Learned estimates of DFT results (not calculations):

ML-r²SCAN run on CuPt9Mn2 in #123 finished: formation energy per atom = -0.4 eV per atom